Values estimated by a neural network for possibly hypothetical materials (not calculations).

P42/mnm RuO2(110) on P63/m Si3N4(10-10), fit 2 by ML-r2SCAN+rVV10 (remark: this method failed a lab check) => work of separation 2.09 J/m²
ordered Mg₀.₂₅Cd₀.₇₅Te (P4̄3m), hydrogen interstitial defect (Hᵢ) by an ML model of the study of a defect (r2SCAN+rVV10, against HSE06's band edges) (remark: further charges may be stable) => defect formation energy at mid-gap under the most favorable growth conditions 2.05 eV
Y2O2S (P-3m1), O vacancy by ML-DD-RSH-CAM (remark: further charges may be stable) => (0/1-) thermodynamic transition level above the valence band edge 4.53 eV
barium chromate(VI) (BaCrO₄) (I4₁/a), T = 300 K by ML-r2SCAN => isotope-pure lattice thermal conductivity (LTC) 1.69 W/(m K)
B3 Mg2 Ni15 O32 (C2/m) by ML-r2SCAN+U => electron effective mass m* 2.8 mₑ
a-HfO₂ with an In₃Pt overlayer by ML-r2SCAN (remark: a learned potential made the glass; this method failed a lab check) => WF_eff 4.01 eV
ML ZrS₂ supported on TaN(110) by ML-r2SCAN+rVV10 => work per unit area to rigidly separate the interface 2.23 J/m²
Ag1 Bi3 S7 Sn1(101̄0) slab (P6₃), from the bulk band edges by ML-r2SCAN => E_vac − E_VBM 5.78 eV
Cr1 Na2 S4 Sc1 (P2/m) by ML-r2SCAN => bulk modulus 59 GPa
disodium peroxide (Na₂O₂) (P4/mmm) by ML-r2SCAN => static εr 6.25
a-HfSiO₄ with a crystalline NbTaC₂ overlayer by ML-r2SCAN (remark: a learned potential made the glass) => unrelaxed Wad 1.18 J/m²
Cs3 H6 Ir1 (Fm3̄m), iridium-on-hydrogen antisite defect (Ir_H) by ML-r2SCAN+rVV10 with HSE06 band edges (remark: further charges may be stable) => (0/1-) thermodynamic transition level above the valence band edge 2.85 eV
Ba1 Mn2 P1 Sb1 (I4mm) by ML-r2SCAN+rVV10 (remark: without LO-TO splitting) => highest Γ-point phonon frequency 286 cm⁻¹
a-B₀.₅₁Sb₀.₂₁H₀.₁₆Ni₀.₁₂ (ρ = 1.845 g/cm³) by ML-r2SCAN+rVV10 (remark: a learned potential made the glass) => per-atom formation energy 0.16 eV per atom
NaReN2 (P-6m2) by ML-r2SCAN => average linear thermal expansion coefficient at 300 K 7.6 ppm/°C
amorphous Ti51Zr28Si21 by ML-r2SCAN (remark: a learned potential made the glass) => per-atom formation energy -0.29 eV per atom